These calculated values have been blurred a little, so none is exact

| crystal | system | theory | remark | E_bind (positive means attraction) for C_O⁺¹ + F_i⁻¹ -> (C_O–F_i)⁰ [eV] |
|---|---|---|---|---|
| monoclinic hafnium(IV) oxide | C-for-O substitution adjacent to a F interstitial | approximate DFT-HSE06 | C_O–F_i can rearrange into a lower defect; F_i can rearrange into a lower defect | 2.1 |